Crystal; Space group; Functional; Density of states at the Fermi energy [per eV per atom]
orthorhombic La3Ti15Tl2Sn4; Pmmm; ML-r²SCAN; 0.74